Y<sub>2</sub>Pd<sub>4</sub>GaGe<sub>3</sub> [No. 99] was studied in ML-r2SCAN+rVV10, where its shear elastic modulus equals 34 GPa. Er<sub>14</sub>Ta<sub>2</sub>In<sub>7</sub>Ir<sub>14</sub>Pb [No. 12] was studied in ML-r2SCAN, where its shear elastic modulus equals 50 GPa. Within ML-r2SCAN+rVV10, MgPt2Al [I4/mmm] is found to have a shear elastic modulus of 82 GPa. Within ML-r2SCAN, Sc3Mg2 [P4/mmm] is found to have a shear elastic modulus of 30 GPa. Ba<sub>2</sub>AlSnBi<sub>5</sub> [No. 26] was studied in ML-r2SCAN+D4, where its shear elastic modulus equals 13 GPa. Ba<sub>2</sub>ThN<sub>2</sub> [No. 166] was studied in ML-r2SCAN+U, where its shear elastic modulus equals 13 GPa. Within ML-r2SCAN+rVV10, HfBeB<sub>4</sub> [No. 150] is found to have a shear elastic modulus of 203 GPa. La6Zn5Ga [Cmmm] was studied in ML-r2SCAN, where its shear elastic modulus equals 26 GPa. V<sub>2</sub>SbP<sub>3</sub>Pt<sub>3</sub> [No. 194] was studied in ML-r2SCAN, where its shear elastic modulus equals 60 GPa. ZnInAlSiN<sub>4</sub> [No. 7] was studied in ML-r2SCAN, where its shear elastic modulus equals 103 GPa. Within ML-r2SCAN+rVV10, Bi<sub>2</sub>ZrS<sub>5</sub> [No. 63] is found to have a shear elastic modulus of 16 GPa. Within ML-r2SCAN, ZrPtCuSi<sub>2</sub> [No. 156] is found to have a shear elastic modulus of 61 GPa. TiHfN [P3m1] was studied in ML-PBEsol, where its shear elastic modulus equals 84 GPa. Na<sub>4</sub>Ir<sub>3</sub>F [No. 194] was studied in ML-r2SCAN+rVV10, where its shear elastic modulus equals 39 GPa. Within ML-r2SCAN, TiZrO [No. 14] is found to have a shear elastic modulus of 102 GPa. Within ML-r2SCAN, Nb<sub>24</sub>W<sub>7</sub>Fe [No. 69] is found to have a shear elastic modulus of 51 GPa. Within ML-r2SCAN, Rb<sub>2</sub>Zn<sub>2</sub>OTe<sub>2</sub> [No. 139] is found to have a shear elastic modulus of 17 GPa. RhCdBi [No. 216] was studied in ML-r2SCAN+rVV10, where its shear elastic modulus equals 25 GPa. Within ML-PBEsol, LiHf<sub>4</sub>Sc<sub>6</sub>AlZn<sub>4</sub>Ga<sub>8</sub> [No. 25] is found to have a shear elastic modulus of 65 GPa. Within ML-r2SCAN, Ac<sub>3</sub>AgS<sub>2</sub> [No. 51] is found to have a shear elastic modulus of 26 GPa. Within ML-r2SCAN+rVV10, Y<sub>5</sub>Zr<sub>2</sub>O<sub>12</sub> [No. 12] is found to have a shear elastic modulus of 68 GPa. GaFe<sub>2</sub>CoAg<sub>3</sub> [No. 139] was studied in ML-r2SCAN, where its shear elastic modulus equals 41 GPa. RbSm2Ag3Se5 [Cmcm] was studied in ML-r2SCAN+rVV10, where its shear elastic modulus equals 25 GPa. Within ML-r2SCAN, LuHf<sub>7</sub>Ir<sub>8</sub> [No. 221] is found to have a shear elastic modulus of 43 GPa. Within ML-r2SCAN+rVV10, ordered SiTe<sub>0.5</sub>S<sub>1.5</sub> [No. 150] is found to have a shear elastic modulus of 12 GPa. Within ML-r2SCAN, HoVAl<sub>2</sub> [No. 123] is found to have a shear elastic modulus of 58 GPa. Within ML-r2SCAN, InAl26P27 [F-43m] is found to have a shear elastic modulus of 51 GPa. Al<sub>4</sub>CO<sub>4</sub> [No. 36] was studied in ML-r2SCAN, where its shear elastic modulus equals 72 GPa. Y<sub>2</sub>In<sub>5</sub>B<sub>4</sub> [No. 69] was studied in ML-r2SCAN, where its shear elastic modulus equals 36 GPa. Within ML-LDA, Ca<sub>2</sub>AuSn [No. 225] is found to have a shear elastic modulus of 24 GPa. KSn<sub>2</sub>MoF<sub>8</sub> [No. 2] was studied in ML-r2SCAN+U, where its shear elastic modulus equals 13 GPa. ThNiSi3 [Cmmm] was studied in ML-r2SCAN, where its shear elastic modulus equals 94 GPa.